Estimated by a model fitted to DFT

{"formula": "AlN", "sg": "P63mc", "case": "Fe migration by the interstitial mechanism, wurtzite, charge +3", "xc": "estimated r²SCAN", "migration barrier [eV]": 2.07}